Rough figures, taken from calculations and perturbed at random

| Compound | Symmetry | System | Functional | Remark | Result |
|---|---|---|---|---|---|
| zinc-blende GaP | F-43m | nearest-neighbour pair of N substituting for P and substitutional N on the P site | approximate HSE06 | - | binding energy of the neutral pair 0.17 eV |
| monoclinic HfO2 | - | Sc on the Hf sublattice and Nb at a site normally held by Hf side by side | approximate HSE06 | - | fixed-charge binding energy for Nb_Hf(0) + Sc_Hf(-1) → Nb_Hf–Sc_Hf(-1) -0.3 eV |
| wurtzite AlN | - | first-neighbour pair formed by Li on the Al sublattice and Mg at a site normally held by Al | approximate HSE06 | - | binding energy evaluated at the conduction band's bottom -1.15 eV |
| cubic BN | - | single Mg atom replacing B paired with a vacancy on the N sublattice at nearest-neighbour distance | approximate HSE06 | - | -1/-2 charge-state transition energy above the VBM 5.72 eV |
| 3C-SiC | F-43m | complex of substitutional Al on the Si sublattice and N replacing a C atom | approximate HSE06 | - | fixed-charge binding energy for Al_Si(-1) + N_C(+1) → Al_Si–N_C(0) 0.81 eV |
| β-Ga2O3 | - | Mg atom occupying a Ga site paired with a H atom at an interstitial site | approximate HSE06 | - | neutral binding energy 3.9 eV |
| Ir | - | Ag on Ir moving with a neighbouring V_Ir, fcc | approximate r2SCAN | - | long-range migration barrier (in all three dimensions) 2.84 eV |
| hexagonal La2O3 | P-3m1 | 1NN complex of a vacant O site with a single La vacancy | approximate HSE06 | - | association energy for v_La(-3) + v_O(+1) → v_La–v_O(-2) 0.55 eV |
| TiO2 | - | mobile interstitial B with charge +3, rutile | approximate r2SCAN | - | diffusion barrier (along [0 0 1]) 0.75 eV |
| bixbyite In2O3 | Ia-3 | nearest-neighbour configuration of Ga at a site normally held by In and C occupying one O site | approximate HSE06 | C_O–Ga_In(+6) may not be converged | transition level below conduction band (+6/+4) 1.13 eV |
| orthorhombic Si2N2O | - | F on O's site next to N on O's site | approximate HSE06 | the host may rearrange around F_O(0) | neutral complex dissociation energy 3.28 eV |
| fluorite CaF2 | - | first-neighbour pair formed by the F monovacancy and the O-on-F substitution | approximate HSE06 | - | transition level above valence band (+1/0) 3.2 eV |